Surrogate-model predictions

Q: What does surrogate HSE06 give for a complex of the W_Ga substitutional defect and one Hf atom in place of a host Ga atom at nearest-neighbour separation in wurtzite GaN?
A: The binding energy (positive if they attract) (Hf_Ga(+1) + W_Ga(+3) → Hf_Ga–W_Ga(+4)) is -1.34 eV.

Q: What does ML-estimated HSE06 give for the Sb_Mo-H_i pair in 2H-MoS2 (P63/mmc)?
A: The complex binding energy, Sb_Mo(-1) + H_i(+1) → Sb_Mo–H_i(0) is 0.71 eV.

Q: What does estimated HSE06 give for the F_i-O_i complex in bixbyite In2O3 (Ia-3)?
A: The complex binding energy for total charge +1 is 0.77 eV.

Q: What does ML-HSE06 give for the Ta_Hf-W_Hf complex in HfO2 (Pca21)?
A: The complex binding energy for total charge -1 is 0.36 eV.

Q: What does ML-predicted HSE06 give for the P_C-W_Si complex in 4H-SiC (remark: shallow levels aren't counted)?
A: The ε(+1/0) referenced to the valence band edge is 2.42 eV.

Q: What does surrogate HSE06 give for the H interstitial in the first coordination shell of Ta at a site normally held by In in zinc-blende InP?
A: The binding energy (positive if they attract) (Ta_In(0) + H_i(+1) → Ta_In–H_i(+1)) is 0.85 eV.

Q: What does estimated HSE06 give for a nearest-neighbor pair of a missing B atom and a Na_B substitution in h-BN (P63/mmc) (remark: shallow levels aren't counted)?
A: The -2/-3 charge-state transition energy above the VBM is 4.64 eV.

Task: estimate the surrogate HSE06 result for the Fe_Cd-Hf_Cd pair in zinc-blende CdTe.
Answer: neutral complex dissociation energy 0.12 eV